Rough figures, taken from calculations and perturbed at random

approximate HSE06 gives substitutional C on the S sublattice in 2H-WS2 [P63/mmc] a 0/-1 charge-state transition energy above the VBM of 0.42 eV.

approximate HSE06 gives Ca on the Hf site next to Lu in place of one Hf atom in monoclinic HfO2 (remark: the host may rearrange around Ca_Hf–Lu_Hf(+2); the host may rearrange around Ca_Hf–Lu_Hf(+1)) a (+2/+1) level measured from the valence band maximum of 0.12 eV.

approximate HSE06 predicts that a complex of a Na_Mg substitution and titanium substituting for magnesium in rock-salt MgO has a location of ε(+1/0) above the valence band edge of 3.58 eV.

approximate HSE06 predicts that a F atom occupying an O site next to a H atom at an interstitial site in wurtzite BeO [P63mc] has a +2/0 level relative to the VBM of 4.34 eV.

approximate HSE06 predicts that Al substituting for Zr paired with substitutional N on the O sublattice in monoclinic ZrO2 (remark: the host may rearrange around Al_Zr–N_O(0)) has a transition level above valence band (+2/0) of 2.69 eV.

approximate HSE06 predicts that a nearest-neighbor pair of titanium in place of one hafnium atom and aluminum replacing a hafnium atom in HfZrO4 [Pc] (an ordered alloy) (remark: Al_Hf–Ti_Hf can rearrange into a lower defect) has a -2/-3 charge-state transition energy above the VBM of 5.17 eV.

approximate HSE06 gives Hf on Si's site next to a vacancy of N in beta-Si3N4 a transition level above valence band (0/-1) of 3.3 eV.

approximate HSE06 predicts that a nearest-neighbor pair of O at a N site and C replacing a N atom in cubic BN (remark: at or just beyond a band edge in HSE06) has a ε(0/-2) − E_V of 5.97 eV.